Estimates, from a fitted model

# ML-estimated forbidden gap [eV]; ML-estimated melting point [K]
Li2Al2Si0.2Ge0.8S6: 3.84, 1164
Cs2PbBr0.44F5.56: 3.23, 802
Ba6Cd5Ge2As10: 0.80, 1378
Mn2TeS: 2.15, 1377
CrF6 (space group Pnma): 3.13, 261
SrNaPS4: 3.81, 1122
Cs4Cu6S5: 2.73, 1088
AgGaGe5Se9Te3: 1.32, 841